Estimates, from a fitted model

For each compound: ML-estimated thermal conductivity [W/mK]; ML-estimated volume per atom [Å³]; ML-estimated Debye temperature [K]; ML-estimated formation energy [eV/atom]
ZnNdNaS3 | 1.37 23 272 -1.68
BaFPbBiS3 | 0.71 25 199 -1.45
CdHg2O3 | 3.05 15.4 161 -0.74
Na3SbO3 | 2.03 15.5 326 -1.73
K7Si2F15 | 1.14 15.4 322 -3.31
Er2Yb2Lu2Ge6O21 | 3.58 13.0 422 -2.91
Sr1.85Pb0.15CrO4 | 2.02 13.4 441 -2.77
NaTl3Te2 | 0.445 32 110 -0.45
TlTi3CaKO9 | 1.98 11.9 500 -2.87
YTa2P2 | 18.5 17.6 363 -1.09
PdICl | 2.33 28 132 -0.43
Li0.006InCu0.68Ag0.294Te2 (space group #122) | 1.67 31 182 -0.32
LiBS2 | 9.0 15.9 426 -0.98
ZnAl2CaS5 | 1.57 21 360 -1.53
As7Fe12Ga2 | 2.92 13.4 335 -0.22
InGeSe3 | 1.47 25 188 -0.50